tetragonal Ba2Te7Si (P-4m2) by ML-r²SCAN => imaginary part of the interband dielectric function at 2 eV 6.42
monoclinic Ta2Ba5O10 (P21) by ML-DD-r²SCANH with spin-orbit coupling => minimum direct energy gap less the fundamental gap with the dielectric-dependent hybrid DD-r²SCANH 0.020 eV
monoclinic FeCuSrCl7 (Cc) by ML-r²SCAN+U => molecular-field ordering temperature 38 K
triclinic In2SiGeSe3S6 (P1) by ML-HSE => estimated minimum direct band gap 2.37 eV
orthorhombic CoSrSi2 (Cmcm) by ML-r²SCAN => wavelength of the reflectance dip 473 nm
cubic Ga4ZnAl6Ba4Ge3 (F-43m) by ML-r²SCAN => imaginary part of the interband dielectric function at 3 eV 19.2
orthorhombic MgV3 (Cmmm) by ML-r²SCAN => absorption cross section per unit volume of a small sphere in water from 700 to 1350 nm 4.29 μm²/μm³
monoclinic WY8Si7O28 (Cm) by ML-r²SCAN0 => volumetric mass density 4.60 g cm⁻³
orthorhombic BeCaC (Pnma), vacant Ca site (Va_Ca), at the chemical potential limit most favorable to the defect by ML-r²SCAN with HSE06 band edges (remark: further charges may be stable) => E_form at the VBM (q = -1) 4.27 eV
orthorhombic Ce2NBr3 (Ibam) by ML-HSE => birefringence magnitude 0.084
orthorhombic BiCo5Ca12 (Immm) by ML-r²SCAN => formation energy per atom including spin-orbit coupling -0.06 eV/atom
rhombohedral Co3La2Ge (R-3m) by ML-r²SCAN (remark: probably metallic, and in good metals electrons carry most of the heat) => amorphous limit of the lattice thermal conductivity 0.631 W/mK